Surrogate-model predictions for known or invented materials.

ML-r2SCAN predicts that Sr6Ca3Ti6SnSe4O19 (Cmmm) has a predicted energy band gap of 1.0 eV.
ML-r2SCAN gives Ra6TiSn4Pd3O21 (P1) a predicted energy band gap of 1.0 eV.